Learned estimates of DFT results for materials that may not exist (not calculations)

At the ML-r2SCAN level, Mg3AuIn8 [Pm-3m] shows a bulk modulus B of 48.9 GPa.
According to ML-r²SCAN+U, Ba2YFe3O8 [P4/mmm] (remark: without LO-TO splitting) has a highest Γ-point phonon frequency of 678 cm⁻¹.
At the ML-r²SCAN+rVV10 level, amorphous Ta87La13 oxide (remark: a learned potential made the glass) shows a formation energy E_f of -3.13 eV/atom.
At the ML-r²SCAN+rVV10 level, BaB3Te4 [P-1] shows an average LTC at 300 K excluding isotope scattering, from r2SCAN Boltzmann transport calculations of 0.78 W m⁻¹ K⁻¹.
According to ML-r²SCAN+rVV10, Cs3U3SnS8 [R-3m] has an estimated band gap of 0.00 eV.
According to ML-r2SCAN, the (10-11) surface of Ca2Pd3P [R-3m] has an E_surf of 0.96 J/m^2.
At the ML-r2SCAN level, the interchange of one Al atom and one Si atom in Ni2AlSi2 [P-3m1] (charge: 0) shows a total energy change on exchanging the positions of two nearby atoms of 0.21 eV.
According to an ML model of a dielectric-dependent hybrid+SOC, PbZr0.5Hf0.5O3/PbZr0.75Sn0.25O3 on KTaO3(001) (remark: this method failed a lab check) has a valence-band offset (PbZr0.5Hf0.5O3 minus PbZr0.75Sn0.25O3) of 0.11 eV.
At the ML-r2SCAN level, Ge and Zr on each other's sites in GeZr3O8 [P-1] (charge: 0) shows a total energy change on exchanging the positions of two nearby atoms of 1.44 eV.
At the ML-r²SCAN+rVV10 level, amorphous Si–Mg–O–N (34.2 at.% Si, 1.4 at.% Mg, 53.4 at.% O and 10.9 at.% N) (remark: a learned potential made the glass) shows a formation energy E_f of -2.57 eV/atom.
According to ML-r²SCAN+rVV10 with HSE06 band edges, a film of Zr5Al3C(10-10) on MgAl2O4(100) (remark: this method failed a lab check) has an n-type Schottky barrier height of 2.46 eV.
According to ML-RPBE, the (1 2 3) Sc4GaZr4 surface [Immm] has a DFT-RPBE OH adsorption energy of -2.42 eV.
According to ML-r2SCAN, a neutral Y monovacancy (V_Y) in Y3Rh7Pd2 [R-3m] (Y-rich) has an E_f of 4.18 eV.
According to ML-r²SCAN with HSE06 band edges, a C dopant on an O site (C_O) in Ba2Mg(BO3)2 [R-3m] (remark: further charges may be stable) has an E(0/-) - E_VBM of 3.26 eV.
According to ML-r2SCAN, the Ir3Sc/a-ZrO2 interface (remark: a learned potential made the glass; this method failed a lab check) has an effective work function of 4.23 eV.
At the ML-HSE06 level, a F dopant on an O site (F_O) in BaSrZn2O2Se2 [P3m1] (remark: further charges may be stable) shows an E(+/0) - E_VBM of 3.06 eV.